Estimated by a model fitted to DFT

* tetragonal zirconia, Ge–vacancy pair moving on the Zr sublattice, q = -4: surrogate r²SCAN migration barrier 2.96 eV
* GeO2 (P3121), N migration by the vacancy mechanism, α-quartz, on O's site, paired with a vacancy of O, charge +3: ML-r²SCAN migration barrier 2.53 eV
* HfO2 (P21/c), vanadium migration by the interstitial mechanism, monoclinic, charge +5: ML-HSE migration barrier 2.16 eV
* 3C-silicon carbide, Ca–vacancy pair moving on the C sublattice, q = +2: estimated r²SCAN migration barrier 5.13 eV